Estimated by a model fitted to DFT

ML-HSE06 run on MgO [Fm-3m], B_Mg-N_i complex finished: binding energy evaluated at the valence band's top = 1.96 eV